Estimates for ideal, clean interfaces

Task: estimate the ML-estimated r2SCAN+rVV10 result for YB12(110) deposited on Nb2O5(100) (remark: this method failed a lab check: work of separation).
Answer: W_sep 2.07 J/m^2

Task: estimate the ML-estimated r2SCAN+rVV10 result for Pbam Ru5Si3(100) on Pmmn Ag3Sn(001).
Answer: W_sep 2.76 J/m^2

Task: estimate the ML-estimated r2SCAN+rVV10 result for VH2(110) deposited on BaF2(111) (remark: this method failed a lab check: work of separation).
Answer: W_sep 0.78 J/m^2

Q: What does ML-estimated r2SCAN+rVV10 give for I4/mmm HfH2(112) on P21/c Pt5Se4(001)?
A: The W_sep is 2.62 J/m^2.

Task: estimate the ML-estimated r2SCAN+rVV10 result for Fm-3m AgCl(100) on P4/nmm AgLaOS(001).
Answer: W_sep 1.07 J/m^2

Q: What does ML-estimated r2SCAN+rVV10 give for P6/mmm VB2(10-11) on Pm-3m KMgF3(100) (remark: this method failed a lab check: work of separation)?
A: The W_sep is 0.61 J/m^2.

Q: What does ML-estimated r2SCAN+rVV10 give for TiAl(101) deposited on CuTe(001)?
A: The W_sep is 1.34 J/m^2.

Q: What does ML-estimated r2SCAN+rVV10 give for Cmc21 Ca3Ti2O7(110) on P-3m1 Rb2PtC2(10-10)?
A: The W_sep is 0.73 J/m^2.

Q: What does ML-estimated r2SCAN+rVV10 give for CoSn2(100) deposited on HfC(100)?
A: The W_sep is 1.47 J/m^2.

Q: What does ML-estimated r2SCAN+rVV10 give for InGaSb2(001) [zincblende (100)] deposited on TiO2(100) [P4_2/mnm]?
A: The W_sep is 0.54 J/m^2.

Q: What does ML-estimated r2SCAN+rVV10 give for W5Si3(100) deposited on Mo3Te4(10-11)?
A: The W_sep is 1.78 J/m^2.

Q: What does ML-estimated r2SCAN+rVV10 give for TbZn(110) deposited on TiW(110) [bcc (110)]?
A: The W_sep is 3.21 J/m^2.